A fitted model's guesses for materials that may not exist.

formula	symmetry	case	method	result
cubic Ta3SiP4	Pm-3m	-	ML-DFT-r2SCAN	lowest bulk plasmon energy 21 eV
orthorhombic C2N2Se	Cmce	As on the Se site (AsSe)	ML-r2SCAN+rVV10, against HSE06's band edges	depth ΔE of the deepest defect level from the closer of Ec and Ev 2.0 eV